Machine-learning estimates, not calculations

According to ML-estimated DFT-HSE06, the P(B)-Be(B) associate in h-BN [P63/mmc, No. 194] has a binding energy of the complex (energy released on pairing) for Be(B)^-1 + P(B)^+2 → (Be(B)-P(B))^+1 of 2.14 eV.